Output of a DFT surrogate for real and hypothetical materials.

When amorphous Sb77Al16Ta7 oxide is calculated with ML-DFT-r2SCAN (remark: a learned potential made the glass), the predicted band gap (tail states included) is 2.58 eV.
We ran ML-DFT-r2SCAN on Cs6Li8Zr3Cu2Se12S4 (space group P-1) and found that its formation energy is -1.37 eV/atom.
When Ba13Mn2Nb4Hg8 (space group P3m1) is calculated with ML-DFT-r2SCAN, the predicted Eg is 0.00 eV.
When the (001) surface of BaTi2O5 (space group Cmcm) is calculated with ML-DFT-r2SCAN, the surface energy γ is 0.74 J m-2.
We ran ML-G0W0 with spin-orbit coupling on In2Te2S (space group Imm2) and found that its predicted Eg is 1.91 eV.
We ran ML-BEEF-vdW, on RPBE's structures on a K2NiN2(10-10) slab (space group P-3m1) and found that its ΔE_CO* (BEEF-vdW) is -0.76 eV.
When a CaTeO3(001) slab (space group P21/c) (from the bulk band edges) is calculated with ML-DFT-HSE06, the VBM depth below vacuum is 6.15 eV.
When Mo and Bi on each other's sites in CdSn2Bi7Mo21 (space group Pmma) (charge: 0) is calculated with ML-DFT-r2SCAN, the close anti-site pair energy is 2.61 eV.
When GaAsS3 (space group Pnma) is calculated with ML-DFT-r2SCAN, the hole mass is 1.45 m_0.
When KNa2Zr9 (space group P1) is calculated with ML-DFT-HSE06, the predicted Eg is 0.00 eV.
We ran ML-DFT-HSE06 on Cu replacing Mg in Ba2MgBi2 (space group Cmc21) (remark: further charges may be stable) and found that its (0/-) defect level above the top of the valence band is 0.10 eV.
We ran ML-DFT-r2SCAN on a C14H12N6O6Zn(10-1) slab (space group P21/c) and found that its surface energy γ is 0.17 J m-2.